Properties predicted by machine learning for materials that may not exist (not calculations):

ML-r2SCAN with hybrid band edges run on amorphous Be0.9Si0.1O1.1 on top of 1L-WSe2 (remark: a learned potential made the glass; this method failed a lab check) finished: electron barrier = 2.90 eV
ML-r2SCAN with hybrid band edges run on amorphous Dy2O3 on top of 1L-MoS2 (remark: a learned potential made the glass; this method failed a lab check; 4f levels left out) finished: electron barrier = 3.26 eV
ML-r2SCAN with hybrid band edges run on amorphous Al0.6Ti0.4O1.7 on top of 4H-SiC (remark: a learned potential made the glass; this method failed a lab check) finished: electron barrier = 0.12 eV
ML-r2SCAN with hybrid band edges run on amorphous Ta2S5 on monolayer MoTe2 (remark: a learned potential made the glass; this method failed a lab check) finished: electron barrier = 0.38 eV
ML-r2SCAN with hybrid band edges run on amorphous Mg0.7Ta0.3O1.45 on top of Ge (remark: a learned potential made the glass; this method failed a lab check) finished: electron barrier = 2.63 eV
ML-r2SCAN with hybrid band edges run on amorphous Ge0.6Al0.4O1.1P0.47 on top of 4H-SiC (remark: a learned potential made the glass; this method failed a lab check) finished: electron barrier = 0.54 eV
ML-r2SCAN with hybrid band edges run on amorphous La0.7Ti0.3O1.41N0.16 on SiGe3 (remark: a learned potential made the glass; this method failed a lab check) finished: electron barrier = 2.13 eV
ML-r2SCAN with hybrid band edges run on amorphous La0.5Y0.5O1.29Ta0.14 on 4H-SiC (remark: a learned potential made the glass; this method failed a lab check) finished: electron barrier = -0.09 eV
ML-r2SCAN with hybrid band edges run on amorphous Zn0.8Sn0.2O1.2 on 4H-SiC (remark: a learned potential made the glass; this method failed a lab check) finished: electron barrier = -1.85 eV
ML-r2SCAN with hybrid band edges run on amorphous N0.6Pr0.4O2.1 on top of 4H-SiC (remark: a learned potential made the glass; this method failed a lab check; 4f levels left out) finished: electron barrier = 1.02 eV
ML-r2SCAN with hybrid band edges run on amorphous Lu0.6La0.4O1.5 on top of 1L-MoS2 (remark: a learned potential made the glass; this method failed a lab check) finished: electron barrier = 3.58 eV
ML-r2SCAN with hybrid band edges run on amorphous Ta0.6Y0.4O2.1 on top of GaN (remark: a learned potential made the glass; this method failed a lab check) finished: electron barrier = 1.54 eV